Surrogate-model predictions

| compound | system | functional | remark | (-3/-4) level measured from the valence band maximum [eV] |
|---|---|---|---|---|
| monoclinic HfO2 | nearest-neighbor pair of interstitial C and S at an O site | ML-estimated HSE06 | shallow levels aren't counted | 5.65 |